Approximate values: calculated results with some random noise added.

This section concerns Si0.46875Ge0.53125/Si0.25Ge0.75 on Si0.25Ge0.75(001), whose valence band lineup (first layer measured from the second layer) in approximate HSE06 + SOC is -0.27 eV.
Property: valence band lineup (first layer measured from the second layer); system: InP/In0.9375Ga0.0625As0.3125P0.6875 on InP(001); approximate HSE06 + SOC value: about -0.21 eV.
Note on Sn0.125Ge0.875/Si0.3125Ge0.5625Sn0.125, pseudomorphic on Ge0.875Sn0.125(001): valence band lineup (first layer measured from the second layer) with approximate HSE06 + SOC is about 0.27 eV.
The valence band lineup (first layer measured from the second layer) obtained with approximate HSE06 + SOC for In0.3125Al0.0625Ga0.625Sb/Ga0.5625Al0.4375Sb, pseudomorphic on Al0.5Ga0.5Sb(001) is about 0.27 eV.
Note on In0.5625Ga0.4375As/In0.1875Al0.8125As0.75Sb0.25 on In0.5Ga0.5As(001): valence band lineup (first layer measured from the second layer) with approximate HSE06 + SOC is about 0.24 eV.
The approximate HSE06 + SOC result for the valence band lineup (first layer measured from the second layer) of Ga0.875Al0.125N/Ga0.75Al0.25N, pseudomorphic on GaN(0001) (remark: this method failed a lab check: barrier for holes) is about 0.12 eV.
Entry for Mg0.875Zn0.125S/Cd0.6875Zn0.3125S, pseudomorphic on GaAs(001): approximate HSE06 + SOC valence band lineup (first layer measured from the second layer) = -0.78 eV.
The approximate dielectric-dependent hybrid + SOC prediction for the valence band lineup (first layer measured from the second layer) of PbGe0.5Hf0.5O3/bismuth scandate, pseudomorphic on NdScO3(001) is -0.05 eV.
